Properties predicted by machine learning for materials that may not exist (not calculations):

Crystal & Symmetry & Case & Theory & Remark & Result \\
\hline
Sn dissolved in Al at 450 K & - & - & ML-r²SCAN & - & free energy of segregation to grain boundaries -0.67 eV \\
interface of Ga0.6875In0.3125As with In0.625Ga0.375As0.625Sb0.375, pseudomorphic on InAs(001) & - & - & ML-HSE06 + spin-orbit coupling & this method failed a lab check & electron barrier from the first layer into the second 0.15 eV \\
Sc4C2SeS & P-6m2 & - & ML-HSE & - & predicted band gap 0.08 eV \\
CuZn3Ga2 & P4/mmm & neutral gallium vacancy defect, Ga-rich & ML-r²SCAN & - & formation energy -0.08 eV \\
C6Br6Cl2SnN2S2 & C2/c & (101) face, from the bulk band edges & ML-r2SCAN+rVV10 & - & ionization energy 6.31 eV \\
Sr3In2Si3O12 & Ia-3d & neutral oxygen vacancy defect, O-rich & ML-r²SCAN & - & formation energy 5.73 eV \\
Ti4H16C9S3N2 & P21212 & - & ML-r2SCAN+rVV10 & - & hole mass 4.4 m_e \\
Y(CO3)(OH) & P2_12_12_1 & - & ML-r²SCAN & - & electron effective mass 3.9 electron masses \\
ScSb/InP(100) interface & - & - & ML-r2SCAN with HSE06 band edges & this method failed a lab check & electron barrier 0.22 eV \\
Sc3ZnAl3 & Imm2 & (011) surface & ML-r²SCAN & - & surface energy 1.40 J/m² \\
W(110) on TeO2(101) (paratellurite structure) & - & - & ML-r2SCAN+rVV10 with HSE06 band edges & - & electron barrier 1.86 eV \\
a-In0.64Zn0.32Bi0.04O1.34 & - & - & ML-r2SCAN+rVV10 & a learned potential made the glass & density 6.66 g/cm³ \\
Zr3Pd3Bi4 & I-43d & - & ML-r²SCAN & - & electronic permittivity 31.7 \\
Ca2Au4Ga3Al & P-4m2 & - & ML-r²SCAN & - & predicted band gap 0.00 eV \\
InRuO4 & P2/c & - & ML-PBEsol+U & - & electronic permittivity 9.6 \\
La3HgPt2 & Immm & - & ML-r2SCAN+rVV10 & - & shear modulus 19.6 GPa \\
FrNaGa2H8 & R-3m & - & ML-r²SCAN & - & hole mass 2.20 m_e \\
a-SiO2/a-HfO2 interface with Rb–P oxide interlayer (cation ratio 50:50) & - & - & ML-r²SCAN & a learned potential made the glass; this method failed a lab check; the HfO2 is largely crystalline & threshold shift -1.205 V \\
fcc Ni(111)/cubic Ge(100) junction & - & - & ML-r2SCAN+rVV10 & this method failed a lab check & work of separation 2.84 J/m² \\
In(101) on BeAl2O4(100) (olivine structure) & - & - & ML-r2SCAN+rVV10 with HSE06 band edges & - & electron barrier 4.50 eV \\
Hg0.125Cd0.875Te/MgTe on GaSb(110) & - & - & ML-HSE06 + spin-orbit coupling & this method failed a lab check & electron barrier from the first layer into the second 0.99 eV \\
Ba3Cd6Si4TeO20 & C2/m & - & ML-r²SCAN & - & electronic permittivity 3.47 \\
ZrAg & P4/mmm & (101) face & ML-r²SCAN & - & surface energy 1.47 J/m² \\
LaCuSnSeS2 & Cmcm & - & ML-r²SCAN & - & electron effective mass 0.79 electron masses \\
MgInAlTe4 & P2_1 & indium-on-aluminum antisite defect & ML-HSE & further charges may be stable & transition level above valence band (+1/0) 0.01 eV \\
YGa6/3C-SiC(100) interface & - & - & ML-r²SCAN & - & interface energy 1.39 J/m² \\
GaSc7O12 & R-3 & Mg on Ga's site, in the growth that favours it most & ML-r2SCAN with HSE06 band edges & further charges may be stable & formation energy with Fermi level in mid gap -0.25 eV \\
Mg2GeSiN4 & I-4 & - & ML-GGA-PBEsol & - & shear modulus 92 GPa \\
BaTiO3/K0.5Ag0.5TaO3 on NaSbO3(001) & - & - & an ML model of a dielectric-dependent hybrid + spin-orbit coupling & this method failed a lab check & hole barrier from the first layer into the second 0.02 eV \\
a-Ga0.39Ge0.32Se0.29 & - & - & ML-r²SCAN & a learned potential made the glass & static dielectric constant 17.3 \\
MgThN2 & R-3m & - & ML-r²SCAN & - & static dielectric constant 46.5 \\
Cs3Na2In2PO8 & P-42_1c & - & ML-r²SCAN & - & predicted band gap 2.82 eV \\